Estimated by a model fitted to DFT

zinc-blende GaP (F-43m), tin-niobium pair (Sn(Ga)–Nb(Ga)) by ML-HSE06 => E_bind for neutral defects (energy released on pairing) 0.54 eV
ceria (CeO2) (Fm-3m), tellurium-nitrogen pair (Te(O)–N(O)) by surrogate HSE06 => E_bind for (N(O)–Te(O))^3+ from N(O)^3+ + Te(O)^0 (energy released on pairing) 1.58 eV